| compound | symmetry | method | Young's modulus [GPa] |
|---|---|---|---|
| ordered Cs1.5Li0.5CaBH7 | P2_1/m, no. 11 | ML-r2SCAN meta-GGA | 27.6 |
| Ga3Te2Se2 | C2/m | ML-r2SCAN+rVV10 | 61 |